Machine-learning estimates, not calculations

Q: What does ML-predicted r2SCAN+rVV10 give for an AlTaO4 (010)/YOF (0001) stack?
A: The ideal work of separation (W_sep) is 1.3 J m-2.

Task: estimate the ML-predicted r2SCAN+rVV10 result for Be(0001) on Sn-ended Zr2SnC(0001) (211 MAX structure) (remark: this method has passed no lab check, and failed one on pairs that react).
Answer: separation work 1.8 J m-2

Task: estimate the ML-predicted r2SCAN+rVV10 result for a TiRe (110)/IrSb3 (110) stack (remark: this method failed a lab check: work of separation).
Answer: ideal work of separation (W_sep) 3.1 J m-2

Q: What does ML-predicted r2SCAN+rVV10 give for P4/mbm YB4(100) on P6/mmm ScB2(0001)?
A: The ideal work of separation (W_sep) is 3.3 J m-2.

Q: What does ML-predicted r2SCAN+rVV10 give for a PdGa (100)/SrZrN2 (10-14) stack (remark: this method failed a lab check: work of separation)?
A: The ideal work of separation (W_sep) is 1.6 J m-2.

Q: What does ML-predicted r2SCAN+rVV10 give for a HfSiO4 (110)/Se (10-10) stack?
A: The ideal work of separation (W_sep) is 0.3 J m-2.

Q: What does ML-predicted r2SCAN+rVV10 give for a Ta3B2 (110)/V2AlC (10-10) stack?
A: The ideal work of separation (W_sep) is 3.1 J m-2.

Q: What does ML-predicted r2SCAN+rVV10 give for a Nb (110)/SrTe (100) stack (remark: this method failed a lab check: work of separation)?
A: The ideal work of separation (W_sep) is 1.1 J m-2.

Task: estimate the ML-predicted r2SCAN+rVV10 result for a Ti2AlN (0001)/Sc2Se3 (001) stack (remark: this method failed a lab check: work of separation).
Answer: ideal work of separation (W_sep) 2 J m-2

Task: estimate the ML-predicted r2SCAN+rVV10 result for a ZnGeN2 (100)/V2O5 (001) stack.
Answer: ideal work of separation (W_sep) 0.7 J m-2

Task: estimate the ML-predicted r2SCAN+rVV10 result for P4/mbm Hf3Ge2(110) on Ama2 Sr2SnS4(010) (remark: this method failed a lab check: work of separation).
Answer: ideal work of separation (W_sep) 2.1 J m-2

Task: estimate the ML-predicted r2SCAN+rVV10 result for Ca-terminated orthorhombic perovskite-structured CaZrO3 (010) with a Cd (0001) overlayer (remark: this method failed a lab check: a work of adhesion's change between two substrates).
Answer: separation work 0.7 J m-2

Q: What does ML-predicted r2SCAN+rVV10 give for Pm-3m YPd3(111) on P-1 Ca2V2O7(100) (remark: this method failed a lab check: work of separation)?
A: The ideal work of separation (W_sep) is 1.5 J m-2.

Task: estimate the ML-predicted r2SCAN+rVV10 result for Pnma NiSi(011) on I-42d ZnCN2(110) (remark: this method failed a lab check: work of separation).
Answer: ideal work of separation (W_sep) 1.1 J m-2

Task: estimate the ML-predicted r2SCAN+rVV10 result for an InN (10-10)/BaPdS2 (010) stack.
Answer: ideal work of separation (W_sep) 1.7 J m-2

Q: What does ML-predicted r2SCAN+rVV10 give for a LaOCl (001)/SrAl4O7 (110) stack?
A: The ideal work of separation (W_sep) is 0.4 J m-2.